Estimated by a model fitted to DFT

crystal	theory	remark	interfacial work of separation [J m-2]
P213 PtAl(110) on Fm-3m ZrC(100)	ML-r2SCAN+rVV10	-	2.64
Pm-3m TbZn(100) on I4/m Hf5Te4(110)	ML-r2SCAN+rVV10	-	1.92
P42/mnm RuO2(100) on Pnma ThSe2(100)	ML-r2SCAN+rVV10	this method failed a lab check: work of separation	1.54
R-3m Sb(01-15) on Pm-3m LiTl(100)	ML-r2SCAN+rVV10	-	1.03